Sr2Ac2MgTi3O12 in P-3
functional: ML-DFT (r2SCAN)
ab-plane effective electron mass: 1.10 m_e

Sr5Nb4O15 in P-3c1
functional: ML-DFT (r2SCAN)
ab-plane effective electron mass: 1.24 m_e

CaAgInF6 in P42nm
functional: ML-DFT (r2SCAN)
ab-plane effective electron mass: 0.57 m_e

Y3CrO6 in R-3
functional: ML-r2SCAN+U
ab-plane effective electron mass: 5.6 m_e

CsYMgCl6 in P312
functional: ML-r2SCAN+rVV10
ab-plane effective electron mass: 3.5 m_e

CdZnSi2As4 in I-4
functional: ML-r2SCAN+rVV10
ab-plane effective electron mass: 0.133 m_e

Pb3Sc4O9 in R3
functional: ML-DFT (r2SCAN)
ab-plane effective electron mass: 1.20 m_e

CuAuGa2S4 in I-4
functional: ML-DFT (r2SCAN)
ab-plane effective electron mass: 0.129 m_e

Ac3RuO6 in R-3
functional: ML-DFT (r2SCAN)
ab-plane effective electron mass: 12.7 m_e

KGeI3 in R-3
functional: ML-r2SCAN+rVV10
ab-plane effective electron mass: 0.52 m_e

Cd3VI8 in R-3m
functional: ML-r2SCAN+U+rVV10
ab-plane effective electron mass: 0.45 m_e

CuCoBr4 in I-4
functional: ML-r2SCAN+U+rVV10
ab-plane effective electron mass: 5.9 m_e

KRb2Br3 in P-3m1
functional: ML-r2SCAN+rVV10
ab-plane effective electron mass: 0.37 m_e

Li3TlIn8I12 in I-42m
functional: ML-r2SCAN+rVV10
ab-plane effective electron mass: 0.52 m_e

Li3PdF6 in P4/mnc
functional: ML-DFT (r2SCAN)
ab-plane effective electron mass: 9.8 m_e

RbMnCl3 in I41/amd
functional: ML-r2SCAN+U+rVV10
ab-plane effective electron mass: 2.18 m_e

AgNb3O8 in P-3m1
functional: ML-DFT (r2SCAN)
ab-plane effective electron mass: 1.30 m_e

KNaTl2Cl8 in I-4
functional: ML-r2SCAN+rVV10
ab-plane effective electron mass: 0.61 m_e

CuAlSn2P4 in I-4
functional: ML-r2SCAN+rVV10
ab-plane effective electron mass: 0.224 m_e

Cs2OsBr5Cl in I4mm
functional: ML-r2SCAN+rVV10
ab-plane effective electron mass: 13.6 m_e

KCoO2 in R-3m
functional: ML-r2SCAN+U
ab-plane effective electron mass: 1.17 m_e

Rb4OI2 in I4/mmm
functional: ML-r2SCAN+rVV10
ab-plane effective electron mass: 0.36 m_e

YBe8GaW3O20 in P4_2nm
functional: ML-DFT (r2SCAN)
ab-plane effective electron mass: 2.43 m_e

LaFeGeClO4 in P4/mmm
functional: ML-DFT (r2SCAN)
ab-plane effective electron mass: 0.89 m_e

Cs2CdFeF6 in I4/mmm
functional: ML-r2SCAN+U
ab-plane effective electron mass: 0.49 m_e

MgIrF6 in P-31c
functional: ML-DFT (r2SCAN)
ab-plane effective electron mass: 25.4 m_e

RbMgBr3 in P6_3/mmc
functional: ML-r2SCAN+rVV10
ab-plane effective electron mass: 0.31 m_e

CsFrGa2Cl8 in R-3
functional: ML-r2SCAN+rVV10
ab-plane effective electron mass: 0.51 m_e

Fe(BrO3)3 in P6_3
functional: ML-DFT (r2SCAN)
ab-plane effective electron mass: 23.1 m_e

U2Cl3Br3 in P-62m
functional: ML-r2SCAN+rVV10
ab-plane effective electron mass: 4.5 m_e

Nb2Co2AlBi in I-42d
functional: ML-r2SCAN+rVV10
ab-plane effective electron mass: 0.88 m_e

NaNdTiO4 in P4/nmm
functional: ML-DFT (r2SCAN)
ab-plane effective electron mass: 0.63 m_e